Machine-learning estimates for known or invented materials (not simulated directly).

Crystal  Symmetry  Functional  Result
Sr3SnSi2O9  P21/c  ML-DFT (r2SCAN)  high-frequency dielectric constant ε<sub>∞</sub> 3.01
rubidium molybdenum oxide (Rb<sub>2</sub>Mo<sub>3</sub>O<sub>10</sub>)  C2/c  ML-r2SCANh  high-frequency dielectric constant ε<sub>∞</sub> 2.90
Mg<sub>2</sub>SnGeN<sub>4</sub>  Pmn2<sub>1</sub>  ML-DFT (r2SCAN)  r2SCAN-calculated ε<sub>inf</sub> 5.14
iron indium vanadium fluoride (FeInVF<sub>6</sub>)  P312  ML-hybrid DFT (HSE06)  high-frequency dielectric constant ε<sub>∞</sub> 2.48
MgSc2O4  Fd-3m  ML-DFT (r2SCAN)  high-frequency dielectric constant ε<sub>∞</sub> 3.72
potassium lithium selenide (KLiSe)  Pnma  ML-hybrid DFT (HSE06)  high-frequency dielectric constant ε<sub>∞</sub> 3.74
Sr2Ca2P3N  P21/m  ML-hybrid DFT (HSE06)  high-frequency dielectric constant ε<sub>∞</sub> 6.73
BaMgCrO6  P312  ML-hybrid DFT (HSE06)  high-frequency dielectric constant ε<sub>∞</sub> 4.53
calcium holmium zirconium nitride (CaHo<sub>2</sub>ZrN<sub>4</sub>)  Fmm2  ML-DFT (r2SCAN)  high-frequency dielectric constant ε<sub>∞</sub> 8.1
calcium manganese gallium oxide (CaMnGaO<sub>4</sub>)  Pmc2<sub>1</sub>  ML-PBEsol+U  high-frequency dielectric constant ε<sub>∞</sub> 5.16
BaLa<sub>6</sub>Si<sub>3</sub>B<sub>6</sub>O<sub>24</sub>F<sub>2</sub>  P3m1  ML-DFT (r2SCAN)  high-frequency dielectric constant ε<sub>∞</sub> 3.42
Sr<sub>12</sub>Sb<sub>2</sub>P<sub>4</sub>Se<sub>3</sub>  I-42d  ML-r2SCAN and r2SCAN+rVV10  high-frequency dielectric constant ε<sub>∞</sub> 7.00
barium gadolinium scandium oxide (BaGdScO<sub>4</sub>)  I4mm  ML-hybrid DFT (HSE06)  high-frequency dielectric constant ε<sub>∞</sub> 4.06
MgZrPd2Sb2  I-42d  ML-DFT (r2SCAN)  high-frequency dielectric constant ε<sub>∞</sub> 19.7
HgF5  C2/c  ML-hybrid DFT (HSE06)  high-frequency dielectric constant ε<sub>∞</sub> 3.36
Li3LuO3  R-3  ML-DFT (r2SCAN)  r2SCAN-calculated ε<sub>inf</sub> 3.27
Rb2MoS4  Pnma  ML-hybrid DFT (HSE06)  high-frequency dielectric constant ε<sub>∞</sub> 4.16
CsRbSe2  P63/mmc  ML-r2SCAN and r2SCAN+rVV10  high-frequency dielectric constant ε<sub>∞</sub> 3.49
lanthanum niobium oxide (LaNbO<sub>4</sub>)  I4<sub>1</sub>/amd  ML-DFT (r2SCAN)  r2SCAN-calculated ε<sub>inf</sub> 3.68
potassium cerium neptunium oxide (K<sub>10</sub>CeNpO<sub>12</sub>)  C2/m  ML-DFT (r2SCAN)  high-frequency dielectric constant ε<sub>∞</sub> 3.12
cadmium telluride (CdTe)  P-1  ML-r2SCAN and r2SCAN+rVV10  high-frequency dielectric constant ε<sub>∞</sub> 7.66
Be15CuO16  P-4m2  ML-PBEsol+U, on the structure from r2SCAN+U  high-frequency dielectric constant ε<sub>∞</sub> 3.42
zinc cadmium sulfide (ZnCd<sub>4</sub>S<sub>5</sub>)  R3m  ML-r2SCAN and r2SCAN+rVV10  high-frequency dielectric constant ε<sub>∞</sub> 5.49
LiBa<sub>3</sub>TiMgCd<sub>4</sub>As<sub>7</sub>  R3m  ML-DFT (r2SCAN)  r2SCAN-calculated ε<sub>inf</sub> 11.1
Ca(NO<sub>3</sub>)<sub>2</sub>·2H<sub>2</sub>O  P2<sub>1</sub>/c  ML-hybrid DFT (HSE06)  high-frequency dielectric constant ε<sub>∞</sub> 2.35
C<sub>8</sub>H<sub>6</sub>N<sub>4</sub>OS  P-1  ML-r2SCANh  high-frequency dielectric constant ε<sub>∞</sub> 3.14
silver nickel fluoride (AgNiF<sub>6</sub>)  R-3  ML-hybrid DFT (HSE06)  high-frequency dielectric constant ε<sub>∞</sub> 5.06
Sr12Gd3Lu13Ge3O42  Cc  ML-hybrid DFT (HSE06)  high-frequency dielectric constant ε<sub>∞</sub> 3.58
K<sub>4</sub>Ce<sub>4</sub>Sn<sub>2</sub>Se<sub>3</sub>S<sub>9</sub>  P-1  ML-DFT (r2SCAN)  r2SCAN-calculated ε<sub>inf</sub> 5.90
SrB5O7F3  Cmc21  ML-hybrid DFT (HSE06)  high-frequency dielectric constant ε<sub>∞</sub> 2.23
K<sub>2</sub>ZnHfSe<sub>3</sub>S  Cm  ML-DFT (r2SCAN)  r2SCAN-calculated ε<sub>inf</sub> 5.76
P3H5S5O5  P-1  ML-hybrid DFT (HSE06)  high-frequency dielectric constant ε<sub>∞</sub> 2.96